# Surrogate-model predictions for real and hypothetical materials (not calculations)

When ThMo6Se3S5 (space group R3) is calculated with ML-r²SCAN+rVV10, the hole mass is 2.1 m_e.

We ran ML-r²SCAN+rVV10, averaged at 300 K on Zn2(OH)2IF (space group Pmc21) and found that its mean hole effective mass mh* is 1.2 m_e.

When CsPt2O3 (space group P-3m1) is calculated with ML-r²SCAN, the hole mass is 1.7 m_e.

When Ca4CdSnGe2S8 (space group P1) is calculated with ML-r²SCAN, the hole mass is 0.6 m_e.

When BaGa2Br8 (space group C2/m) is calculated with ML-r²SCAN+rVV10, the hole mass is 3.0 m_e.

When C7H7N5 (space group C2) is calculated with ML-r²SCAN+rVV10, the hole mass is 7 m_e.

We ran ML-r²SCAN+U on NiSbF5 (space group P-1) and found that its hole mass is 5 m_e.

When Li4NiF6 (space group Cmcm) is calculated with ML-r²SCAN+U, the hole mass is 12 m_e.

When Ca2Be4Cd3Si3P10 (space group Cc) is calculated with ML-HSE06 with spin-orbit coupling where it matters, averaged at 300 K, over all directions, the HSE06 mean hole effective mass mh* is 0.5 m_e.

We ran ML-r²SCAN+rVV10 on Ba3GaSb3 (space group Pnma) and found that its hole mass is 0.5 m_e.

We ran ML-r²SCAN+rVV10 on C10H10AgBF4N4Se (space group P21212) and found that its hole mass is 6 m_e.

When C14H21NO4 (space group P-1) is calculated with ML-r²SCAN+rVV10, the hole mass is 12 m_e.

When C14H22Br2NiO4S4 (space group P-1) is calculated with ML-r²SCAN+rVV10, the hole mass is 15 m_e.

We ran ML-r²SCAN+U+rVV10 on MnSnGe2Br8 (space group P-1) and found that its hole mass is 1.5 m_e.

We ran ML-r²SCAN+U on Bi4Fe7MnO18 (space group P2) and found that its hole mass is 7 m_e.

When ZnGeF6 (space group P-31c) is calculated with ML-r²SCAN, the hole mass is 8 m_e.

When AgCuSe (space group Cm) is calculated with ML-r²SCAN+rVV10, the hole mass is 0.6 m_e.

When Ca2ScWO6 (space group C2/m) is calculated with ML-r²SCAN+U, the hole mass is 6 m_e.

We ran ML-r²SCAN+rVV10 on LaInCl4 (space group C2/m) and found that its hole mass is 1.4 m_e.

When RbPrSe2 (space group R-3m) is calculated with ML-r²SCAN+rVV10, the hole mass is 0.8 m_e.

We ran ML-r²SCAN+rVV10 on CaH14C16O8 (space group R3) and found that its hole mass is 10 m_e.

We ran ML-r²SCAN+rVV10 on BiSCl (space group P3m1) and found that its hole mass is 1.4 m_e.

We ran ML-r²SCAN on Rb4Y3InO8 (space group R-3m) and found that its hole mass is 2.3 m_e.

We ran ML-r²SCAN+rVV10 on C20H32MnN6O12 (space group P-1) and found that its hole mass is 26 m_e.

When MnUI6 (space group P-31m) is calculated with ML-r²SCAN+U+rVV10, the hole mass is 4 m_e.

We ran ML-r²SCAN on K3Co2H9 (space group P63/mmc) and found that its hole mass is 48 m_e.

We ran ML-r²SCAN+rVV10 on Ba2CaY2GeS8 (space group P21/c) and found that its hole mass is 1.5 m_e.

When RbMg3CdSb3 (space group Pmm2) is calculated with ML-r²SCAN+rVV10, the hole mass is 0.6 m_e.

When CsIr(SO4)2 (space group C2/m) is calculated with ML-r²SCAN, the hole mass is 4 m_e.

We ran ML-r²SCAN+rVV10 on KBa2BiI2 (space group R-3m) and found that its hole mass is 2.2 m_e.

When Cu2As2O7 (space group C2/m) is calculated with ML-r²SCAN, the hole mass is 5 m_e.

When Pr2(SeO4)3 (space group P21/c) is calculated with ML-r²SCAN+U, the hole mass is 19 m_e.